Surrogate-model predictions:

ML-r2SCAN+rVV10 run on tetragonal AgAlS2(101)/tetragonal CuInS2(101) (remark: this method failed a lab check) finished: work of separation = 0.93 J/m²
ML-r2SCAN+rVV10 run on NiAl(110)/Sc2O3(110) (bixbyite structure) interface (remark: this method failed a lab check) finished: work of separation = 1.18 J/m²
ML-r2SCAN run on Au (Fm-3m), dilute Ti solute finished: heat of solution from its element = -1.16 eV
ML-r2SCAN+U run on Ni2GaO4 (Fd-3m), neutral Ga vacancy defect, Ga-rich finished: defect formation energy = 6.84 eV
ML-r2SCAN run on amorphous Y56Sb44 oxynitride with 17% N (remark: a learned potential made the glass) finished: formation energy = -2.45 eV/atom
ML-r2SCAN run on Ca2Pd2Sn (P321), (11-20) facet finished: work function = 3.08 eV
ML-r2SCAN+rVV10 run on BL HfTiSe4 (remark: this method failed a lab check) finished: work of separation = 0.306 J/m²
ML-r2SCAN run on CsScUO2(PO4)2 (P-1) (remark: without LO-TO splitting) finished: top optical phonon = 1164 cm⁻¹
ML-r2SCAN+rVV10 run on amorphous Y50Ti26Bi13B11 oxide (remark: a learned potential made the glass) finished: Young's modulus = 99 GPa
ML-r2SCAN run on SrRh2Sn2 (I4/mmm), neutral Rh vacancy, Rh-rich finished: defect formation energy = 1.31 eV
ML-r2SCAN run on Os11IrSi12 (Pmn21) finished: bulk modulus = 256 GPa
ML-r2SCAN run on Na4Zn3S5 (Pnma) finished: electronic permittivity = 4.38
ML-r2SCAN+rVV10 with HSE06 band edges run on NiSi2(111) contact to single-layer MoTe2 (remark: this method failed a lab check) finished: electron barrier = 0.61 eV
ML-r2SCAN with HSE06 band edges run on ZrGa2 on Ga2AsP(110) (remark: this method failed a lab check) finished: electron barrier = 0.93 eV
ML-r2SCAN+rVV10 run on CICl2F3 (Cmce) finished: mean electron mass = 4.4 electron masses
ML-HSE06 + SOC run on In0.1875Ga0.8125As0.75P0.25/In0.3125Al0.25Ga0.4375P heterojunction (substrate: GaAs(001)) (remark: this method failed a lab check) finished: hole barrier from the first layer into the second = 0.49 eV